ML estimates for materials that may not exist (not calculations).

Crystal	Symmetry	Theory	Average acoustic velocity [km s⁻¹]
rhombohedral Si4P3	R-3m	ML-r²SCAN	4.29
orthorhombic La4IrTe3	Cmmm	ML-r²SCAN	2.13